Estimates for ideal, clean interfaces

formula  functional  remark  result
Ti3Al (10-10) (P6_3/mmc)/LuPO4 (100) (I4_1/amd)  ML-r2SCAN+rVV10  this method failed a lab check: work of separation  separation work 1.29 J m-2
Ni(111) on ZrO2-ended BaZrO3(001) (cubic perovskite structure)  ML-r2SCAN+rVV10  this method failed a lab check: a work of adhesion's change between two substrates  ideal work of separation (W_sep) 1.53 J m-2
K2O (111) (Fm-3m)/Sb2Se3 (100) (Pnma)  ML-r2SCAN+rVV10  -  separation work 0.29 J m-2
Sr (10-10) (P6_3/mmc)/BeO (11-20) (P6_3mc)  ML-r2SCAN+rVV10  this method failed a lab check: work of separation  separation work 0.48 J m-2
SrVO3 (110)/Hf (0001) interface  ML-r2SCAN+rVV10  this method has passed no lab check, and failed one on pairs that react  ideal work of separation (W_sep) 3.21 J m-2
CdF2 (111) (Fm-3m)/CrI3 (0001) (R-3)  ML-r2SCAN+rVV10  -  separation work 0.33 J m-2
MoS2 (0001) (P6_3/mmc)/Ca2AsI (0001) (R-3m)  ML-r2SCAN+rVV10  -  separation work 0.18 J m-2
YSi2 (11-20) (P6/mmm)/Rh2P (111) (Fm-3m)  ML-r2SCAN+rVV10  -  separation work 2.8 J m-2
NbFeSb (110) (F-43m)/Ba2NF (10-14) (R-3m)  ML-r2SCAN+rVV10  -  separation work 1.49 J m-2
Au (111) (Fm-3m)/VN (100) (Fm-3m)  ML-r2SCAN+rVV10  -  separation work 1.38 J m-2
PbI2 (0001) (P6_3mc) [4H polytype]/TeO2 (110) (P4_12_12)  ML-r2SCAN+rVV10  -  separation work 0.19 J m-2
AuZn (110) (Pm-3m)/BiAlO3 (11-20) (R3c)  ML-r2SCAN+rVV10  this method failed a lab check: work of separation  separation work 1.39 J m-2